A fitted model's guesses for known or invented materials

1. a-Sb6Se17Si25Te52: ML-hybrid DFT (HSE06) (remark: a learned potential made the glass) estimated band gap (tail states excluded) 1.9 eV
2. tetragonal SnAsP2RuS9 (P42/m): ML-r2SCAN+rVV10 bulk modulus B 20 GPa
3. NaGe2N3 (Cmc21): ML-DFT (r2SCAN) r2SCAN electronic dielectric constant 4.6
4. orthorhombic TiZn2 (Fddd), neutral vacancy on the Zn sublattice (VZn), at the Zn-rich extreme: ML-DFT (r2SCAN) defect formation enthalpy ΔHf 1.6 eV
5. orthorhombic TiPoO4 (Pnna): ML-DFT (r2SCAN) directionally averaged lattice thermal conductivity κl at 300 K for a monoisotopic composition (Peierls–Boltzmann equation, r2SCAN) 3.0 W/m-K
6. orthorhombic CH3RbN2O (Pbca): ML-r2SCAN+rVV10 hole effective mass mp* 9 m₀
7. Rh2Sb on 3C-SiC(001): ML-DFT (r2SCAN) energy per unit interface area 0.9 J m⁻²
8. tetragonal Cu2ZnGeS4 (I-42m), Ga substitutional on Cu (GaCu): an ML model of the study of a defect (r2SCAN, against HSE06's band edges) (remark: further charges may be stable) defect formation energy (DFE) with EF at the center of the band gap, under defect-favoring growth conditions 1.8 eV
9. Li(110) on Al2O3(01−12) (corundum structure): ML-r2SCAN+rVV10 (remark: this method failed a lab check) ideal work of separation (W_sep) 1.4 J m⁻²
10. orthorhombic Rh2AsO4(111) surface (Fddd): ML-DFT (r2SCAN) specific surface energy 0.7 J m⁻²
11. triclinic Ba3Al4O9 (P-1), Si substitutional on Al (SiAl): ML-DD-RSH-CAM (remark: further charges may be stable) trap level Et − Ev (+/0) 6.9 eV
12. Pnma HfSi(001)/F-43m CdS(100) stack: ML-r2SCAN+rVV10 with HSE06 band edges (remark: this method failed a lab check) n-type SBH 0.5 eV
13. Ag12GaAl6 (R-3), (10-14) surface: ML-DFT (r2SCAN) specific surface energy 0.9 J m⁻²
14. orthorhombic ZnSn(120) surface (Amm2): ML-RPBE specific surface energy 0.3 J m⁻²
15. amorphous As88Sr12 oxynitride with 17% N: ML-DFT (r2SCAN) (remark: a learned potential made the glass) ΔEf -1.7 eV per atom
16. monoclinic HgV2O6 (C2/m), Mg at an interstitial site (Mg(i)): ML-DD-RSH-CAM (remark: further charges may be stable) trap level Et − Ev (+/0) 2.6 eV